Surrogate-model predictions

| Formula | Symmetry | System | Functional | Migration barrier [eV] |
|---|---|---|---|---|
| ZnSe (zinc selenide) | - | migration of the P interstitial, 5+ charge state | ML-estimated r²SCAN | 2.31 |
| bixbyite scandium oxide | Ia3̄ | migration of the Te interstitial, neutral charge state | estimated r²SCAN | 1.33 |
| GaN | P63mc | Zr migration by the interstitial mechanism, wurtzite, charge +2 | ML-estimated HSE | 1.86 |
| ordered zinc-blende GaInAs₂ | P4̄m2 | migration of the Lu interstitial, 3+ charge state | surrogate r²SCAN | 1.34 |